| Crystal | Symmetry | Case | Theory | Remark | Result |
|---|---|---|---|---|---|
| Ag9Al3MnSn3Ti6 | No. 6 | silver hopping between interstitial positions, path: the easiest | ML-r2SCAN on a learned potential's paths | - | migration barrier 0.20 eV |
| AuCoSe2 | No. 166 | - | ML-DFT-r2SCAN | - | bulk modulus 95 GPa |
| Ag7S6Ta | No. 7 | titanium atom occupying a tantalum lattice site (TiTa) | ML-r2SCAN with HSE06 band edges | further charges may be stable | transition level above valence band (0/-1) 0.08 eV |
| Ca2Nb3O18Ta3 | No. 156 | tungsten atom occupying a niobium lattice site (WNb) | ML-DFT-HSE06 | further charges may be stable | transition level above valence band (+1/0) 2.72 eV |
| MoAl5 contact to InAlP2(001) | - | - | ML-r2SCAN with HSE06 band edges | this method failed a lab check | electron barrier 0.95 eV |
| Pd2RhSc12 | No. 22 | - | ML-r2SCAN+rVV10 | - | bulk modulus 72 GPa |
| Bi3In5Sn4Zr8 | No. 12 | - | ML-DFT-r2SCAN | - | phonon-limited resistivity at 300 K 52 μΩ cm |
| Nb5Si3 contact to CdS(0001) | - | - | ML-DFT-r2SCAN | - | interface energy 0.53 J/m² |
| rhombohedral IrF3(0001)/monoclinic Ni3Sn4(100) | - | - | ML-r2SCAN+rVV10 | this method failed a lab check | work of separation 2.79 J/m² |
| PdSr | No. 62 | - | ML-DFT-r2SCAN | - | plasma frequency 1.47 eV |
| InP0.3125Sb0.6875/In0.3125Ga0.6875Sb on InP(110) | - | - | ML-HSE06 + spin-orbit coupling | this method failed a lab check | electron barrier from the first layer into the second 0.30 eV |
| Co4PdPt5 | No. 123 | - | ML-DFT-r2SCAN | - | shear modulus 96 GPa |
| bilayer CrPSe4 | - | - | ML-r2SCAN+rVV10 | this method failed a lab check | work of separation 0.266 J/m² |
| Ge3Nb4 | No. 55 | - | ML-DFT-r2SCAN | - | energy of formation -0.44 eV/atom |
| AlCoReSi | No. 2 | - | ML-DFT-r2SCAN | - | plasma frequency 2.99 eV |
| Hf2Be2C3 | P63/mmc | (11-20) surface | ML-DFT-r2SCAN | - | surface energy 2.64 J/m2 |